Estimates, from a fitted model

Yes — the room-temperature ML-estimated formation energy of TeSeO6 is -0.88 eV/atom.